Estimates for ideal, clean interfaces

ML-predicted r²SCAN+rVV10 predicts that TiSe2 (0001) on top of ThIr5 (0001) has a work of separation of 1.92 J/m².

ML-predicted r²SCAN+rVV10 predicts that KZnF3 (110) on top of LaOF (100) has a work of separation of 0.79 J/m².

ML-predicted r²SCAN+rVV10 gives CoAl (110) on top of Nb (110) a work of separation of 4.48 J/m².

ML-predicted r²SCAN+rVV10 gives a film of Cd (0001) on ZrC (110) (rock salt type) (remark: this method has passed no lab check, and failed one on pairs that react) a work of separation of 2.32 J/m².

ML-predicted r²SCAN+rVV10 predicts that CoSn2 (100) on top of BaPdS2 (110) (remark: this method failed a lab check: work of separation) has a work of separation of 0.74 J/m².

ML-predicted r²SCAN+rVV10 predicts that Au (100) on top of TaIrTe4 (001) has a work of separation of 0.93 J/m².

ML-predicted r²SCAN+rVV10 gives I4/mmm MoSi2(001) on P-3m1 Sc2C(01-11) a work of separation of 3.78 J/m².

ML-predicted r²SCAN+rVV10 gives Pm-3m TiTc(111) on P6/mmm HfB2(10-11) a work of separation of 4.58 J/m².